La2Sn2O5 (No. 13) by ML-r2SCAN (remark: without LO-TO splitting) => ω_max(Γ) 609 cm^-1
amorphous Sr35Si31Al24La10 oxide by ML-r2SCAN (remark: a learned potential made the glass) => predicted band gap including tail states 4.22 eV